formula; theory; remark; electron barrier [eV]
Ir(100) contact on hexagonal BN(0001); ML-r2SCAN+rVV10 with HSE06 band edges; this method failed a lab check; 3.64
CoB(110) contact on MgGeAs2(110); ML-r2SCAN+rVV10 with HSE06 band edges; this method failed a lab check; 0.72
YGa2(10-11) contact on AlN(11-20); ML-r2SCAN+rVV10 with HSE06 band edges; this method failed a lab check; 2.61
Cu(100) contact on BeTe(110); ML-r2SCAN+rVV10 with HSE06 band edges; this method failed a lab check; 1.34
Fm-3m NiSi2(111) on P63/mmc SrIn2P2(10-10); ML-r2SCAN+rVV10 with HSE06 band edges; this method failed a lab check; 1.34
R-3m Ti8C5(0001) on I-4 BAsO4(100); ML-r2SCAN+rVV10 with HSE06 band edges; this method failed a lab check; 2.05
tetragonal MoO2(100) contact on Cu2CdSnS4(001); ML-r2SCAN+rVV10 with HSE06 band edges; this method failed a lab check; 0.69
P63/mmc Ti2GaC(0001) on I-42d ZnGeP2(110); ML-r2SCAN+rVV10 with HSE06 band edges; this method failed a lab check; 0.94
Bi(01-12) contact on InF3(10-14); ML-r2SCAN+rVV10 with HSE06 band edges; this method failed a lab check; 1.16
Ta3B2(100) contact on InGaSb2(001) [zincblende (100)]; ML-r2SCAN+rVV10 with HSE06 band edges; this method failed a lab check; 0.10
YbIn(110) contact on CaIn2P2(0001); ML-r2SCAN+rVV10 with HSE06 band edges; this method failed a lab check; 1.08
BaAg5(11-21) contact on SiGe(110); ML-r2SCAN+rVV10 with HSE06 band edges; this method failed a lab check; 0.90